Estimated by a model fitted to DFT

With ML-r2SCAN+rVV10, we obtain for Pd$_2$B(110) on NbSe$_2$(0001) an interfacial work of separation of 1.2 J/m2. Calculations on Pt$_2$Ge(10$\bar{1}$0) on HfSiS(001) with ML-r2SCAN+rVV10 yield an interfacial work of separation of 1.2 J/m2. With ML-r2SCAN+rVV10, we obtain for CdTe(100) on HfGeO$_4$(001) an interfacial work of separation of 0.4 J/m2. Calculations on P63/mmc PtSb(10-10) on P63/mmc C(0001) with ML-r2SCAN+rVV10 yield an interfacial work of separation of 0.3 J/m2. With ML-r2SCAN+rVV10, we obtain for Ta(110) on top of Nb$_2$O$_5$(110) (B-type pentoxide type) (remark: this method failed a lab check: a work of adhesion's change between two substrates) an interfacial work of separation of 2.5 J/m2. Calculations on FeSn(20$\bar{2}$1) on NbAs(101) with ML-r2SCAN+rVV10 yield an interfacial work of separation of 2.1 J/m2. With ML-r2SCAN+rVV10, we obtain for Fm-3m Cu(100) on I-42d CuBSe2(101) (remark: this method failed a lab check: work of separation) an interfacial work of separation of 1.7 J/m2. With ML-r2SCAN+rVV10, we obtain for PdCu$_3$(100) on SrMg(100) an interfacial work of separation of 2.6 J/m2.